## P2 Rh5 Sb2 [No. 64]
ML-r2SCAN results
smallest intraband plasma frequency: 2.16 eV

## Mn1 Pd3 Pt1 [No. 63]
ML-r2SCAN results
smallest intraband plasma frequency: 3.07 eV

## Pd2In3 [P-3m1]
ML-r2SCAN results
smallest intraband plasma frequency: 5.00 eV

## TiCrPd6 [P4/mmm]
ML-r2SCAN results
smallest intraband plasma frequency: 2.64 eV

## Ag2 Al16 Mg1 Ni3 [No. 12]
ML-r2SCAN results
smallest intraband plasma frequency: 4.02 eV

## Al1 Pt2 Sr2 [No. 71]
ML-r2SCAN results
smallest intraband plasma frequency: 2.36 eV

## Y15Zr12In2S4 [Cmce]
ML-r2SCAN+rVV10 results
smallest intraband plasma frequency: 1.12 eV

## Co1 Ti6 V1 [No. 139]
ML-r2SCAN results
smallest intraband plasma frequency: 2.25 eV